Ti2RuO6 (space group P21/c); ML-r²SCAN+U; mean electron effective mass: 3.0 electron masses
C9H8O4 (space group P42/n); ML-r²SCAN+rVV10; mean electron effective mass: 5.6 electron masses
LaHo2Ni3N3O3 (space group Pca21); ML-r²SCAN; mean electron effective mass: 1.16 electron masses
Cs3ZnInSn3 (space group P21/m); ML-r²SCAN; mean electron effective mass: 0.73 electron masses
Li3N2H9 (space group P63/mmc); ML-r²SCAN; mean electron effective mass: 0.68 electron masses
Cs2KSbS4 (space group I-42m); ML-r²SCAN+rVV10; mean electron effective mass: 0.88 electron masses
Ba3Sr3Ga2O9 (space group P-3); ML-r²SCAN, over all directions; mean electron effective mass: 0.44 electron masses
Cu6TaVSe8 (space group P-4m2); ML-r²SCAN; mean electron effective mass: 2.02 electron masses
Li8Y3B9N4O16 (space group R3m); ML-HSE06; mean electron effective mass: 0.81 electron masses
RbTi2Si9As7O33 (space group C2/m); ML-r²SCAN; mean electron effective mass: 28 electron masses
MnThO3 (space group Cmc21); ML-r²SCAN+U; mean electron effective mass: 0.69 electron masses
AcOI (space group P4/nmm); ML-r²SCAN+rVV10; mean electron effective mass: 0.56 electron masses
AcMnF7 (space group P21/c); ML-r²SCAN+U; mean electron effective mass: 17.0 electron masses
C26H20I2O8 (space group P-1); ML-r²SCAN+rVV10; mean electron effective mass: 5.7 electron masses
CaV2F12 (space group P-1); ML-r²SCAN+rVV10; mean electron effective mass: 22.0 electron masses
Tl3TiOF5 (space group P1); ML-r²SCAN; mean electron effective mass: 7.9 electron masses
Cd2InGaSi2P6 (space group Cmm2), carriers: electrons; ML-HSE06 with spin-orbit coupling where it matters, over all directions; mean electron effective mass: 0.35 electron masses
Bi2MnInO6 (space group P1); ML-r²SCAN+U; mean electron effective mass: 1.79 electron masses
Sr2CaO3 (space group Immm); ML-r²SCAN; mean electron effective mass: 0.54 electron masses
V2HO2F7 (space group P2/m); ML-r²SCAN+rVV10; mean electron effective mass: 19.3 electron masses
Y3Bi2Se2S3F5 (space group Pbcm); ML-r²SCAN; mean electron effective mass: 0.52 electron masses
TiV4SnO14 (space group Pa-3); ML-r²SCAN+U; mean electron effective mass: 1.55 electron masses
RaSiSe3 (space group P21/c); ML-HSE06 with spin-orbit coupling where it matters, over all directions; mean electron effective mass: 1.01 electron masses
Cs2Hg3Sn2 (space group I213); ML-r²SCAN; mean electron effective mass: 0.58 electron masses
Mn2TaO3(PO4) (space group Cm); ML-r²SCAN+U; mean electron effective mass: 2.52 electron masses
SnSiS4 (space group C2/m); ML-r²SCAN+rVV10; mean electron effective mass: 0.51 electron masses
TlNaF4 (space group Cmmm); ML-r²SCAN; mean electron effective mass: 0.63 electron masses
CsKRa2Bi2Te2O12 (space group P42/mmc); ML-r²SCAN; mean electron effective mass: 0.34 electron masses
Ag2Al2Te3S (space group C2); ML-r²SCAN+rVV10; mean electron effective mass: 0.183 electron masses
InSiWO6 (space group P42nm); ML-r²SCAN+U; mean electron effective mass: 3.3 electron masses
KMnO4 (space group P21/c); ML-r²SCAN; mean electron effective mass: 9.7 electron masses
Li3YB2N4 (space group P-3m1); ML-r²SCAN; mean electron effective mass: 0.70 electron masses